{"formula": "Be1 Te2 Zn1", "sg": "I-42d", "xc": "ML-r²SCAN+rVV10 and r²SCAN", "largest longitudinal g [mV m/N]": 13}
{"formula": "ordered Si0.75Ge0.25Te1.5S0.5", "sg": "I-4m2", "xc": "ML-r²SCAN+rVV10 and r²SCAN", "largest longitudinal g [mV m/N]": 49}
{"formula": "B1 O7 P1 Sr3", "sg": "P63mc", "xc": "ML-r2SCAN", "largest longitudinal g [mV m/N]": 52}
{"formula": "La1 N5 Sn3", "sg": "P212121", "xc": "ML-r2SCAN", "largest longitudinal g [mV m/N]": 21}
{"formula": "Bi1 O3 Rb3", "sg": "Pmc21", "xc": "ML-r2SCAN", "largest longitudinal g [mV m/N]": 80}
{"formula": "RbGa3P6O20", "sg": "C2221", "xc": "ML-r²SCAN and HSE06", "largest longitudinal g [mV m/N]": 17}
{"formula": "wurtz-stannite Li2CdSnS4", "xc": "ML-r2SCAN", "largest longitudinal g [mV m/N]": 112}
{"formula": "As2 Ga3 Mg6 O18 Sb1", "sg": "R3", "xc": "ML-r2SCAN", "largest longitudinal g [mV m/N]": 27}
{"formula": "Be1 Hg1 Se2", "sg": "P-4m2", "xc": "ML-r²SCAN+rVV10 and r²SCAN", "largest longitudinal g [mV m/N]": 34}
{"formula": "Al6Cd4Te12Se", "sg": "P-42m", "xc": "ML-r²SCAN+rVV10 and r²SCAN", "largest longitudinal g [mV m/N]": 23}
{"formula": "B1 N2 O6 P3", "sg": "P1", "xc": "ML-r2SCAN", "largest longitudinal g [mV m/N]": 69}
{"formula": "Al3 Nb2 O10 Se3 Sr1 Y3", "sg": "P3m1", "xc": "ML-r2SCAN", "largest longitudinal g [mV m/N]": 25}
{"formula": "F1 Pr1 Se1", "sg": "P-6m2", "xc": "ML-r2SCAN", "largest longitudinal g [mV m/N]": 71}
{"formula": "SrGeOS2", "sg": "P212121", "xc": "ML-r2SCAN", "largest longitudinal g [mV m/N]": 28}
{"formula": "Bi1 S6 Sb3", "sg": "R3m", "xc": "ML-r2SCAN", "largest longitudinal g [mV m/N]": 59}
{"formula": "MgAl2Te4", "sg": "P-42m", "xc": "ML-r²SCAN+rVV10 and r²SCAN", "largest longitudinal g [mV m/N]": 24}
{"formula": "Ca4 F1 Li1 N8 Si4", "sg": "P63mc", "xc": "ML-r2SCAN", "largest longitudinal g [mV m/N]": 14}
{"formula": "Ag2CaSiSeO3", "sg": "Cm", "xc": "ML-r2SCAN", "largest longitudinal g [mV m/N]": 113}
{"formula": "Ga1 Ge1 Na1 O4", "sg": "P63", "xc": "ML-r2SCAN", "largest longitudinal g [mV m/N]": 78}
{"formula": "Al1 F7 Th1", "sg": "P212121", "xc": "ML-r2SCAN", "largest longitudinal g [mV m/N]": 19}
{"formula": "Al5 Hf1 La3 O14", "sg": "P321", "xc": "ML-r2SCAN", "largest longitudinal g [mV m/N]": 23}
{"formula": "Ag3Zn2Si3P6", "sg": "I-43m", "xc": "ML-r2SCAN", "largest longitudinal g [mV m/N]": 6}
{"formula": "Mg4 Na1 O14 Te2 Zn2", "sg": "P1", "xc": "ML-r²SCAN and HSE06", "largest longitudinal g [mV m/N]": 85}
{"formula": "Ge1 Se5 Sr4", "sg": "Cm", "xc": "ML-r²SCAN+rVV10 and r²SCAN", "largest longitudinal g [mV m/N]": 86}
{"formula": "Th2MoPtSb2", "sg": "I-42d", "xc": "ML-r2SCAN", "largest longitudinal g [mV m/N]": 20}
{"formula": "Mg2SbAlSe5", "sg": "Cmc21", "xc": "ML-r²SCAN+rVV10 and r²SCAN", "largest longitudinal g [mV m/N]": 59}
{"formula": "O4 Pr4 Se3", "sg": "Amm2", "xc": "ML-r2SCAN", "largest longitudinal g [mV m/N]": 180}
{"formula": "Ni2InSbO6", "sg": "R3", "xc": "ML-r2SCAN", "largest longitudinal g [mV m/N]": 30}
{"formula": "H9 S9 Sc1 Y2", "sg": "P212121", "xc": "ML-r2SCAN", "largest longitudinal g [mV m/N]": 13}
{"formula": "Sn4SeS3", "sg": "R3", "xc": "ML-r²SCAN+rVV10 and r²SCAN", "largest longitudinal g [mV m/N]": 128}
{"formula": "Cd1 Ga1 La3 S7", "sg": "P63", "xc": "ML-r2SCAN", "largest longitudinal g [mV m/N]": 201}